1. melt-quenched amorphous 94WO3·6SiO2: ML-r2SCAN+rVV10 (remark: a learned potential made the glass) density 5.2 g/cm³